# Output of a DFT surrogate for real and hypothetical materials (not simulated directly)

Ta2TiO7(102) slab in Pnma, No. 62, from the bulk band edges by ML-HSE06 -> IP 8.9 eV
NbAu2Pd in P4/mmm, No. 123 by ML-r2SCAN -> plasma energy ħω_p 6.0 eV
ordered Ba1.5Sr1.5CaSb2O9 in C2/c, No. 15 by ML-r2SCAN (remark: without LO-TO splitting) -> maximum zone-center phonon frequency (no LO-TO splitting) 754 1/cm
Sr7Si6Nb2O24 in P-1, No. 2 by ML-r2SCAN+rVV10 -> predicted Eg 3.9 eV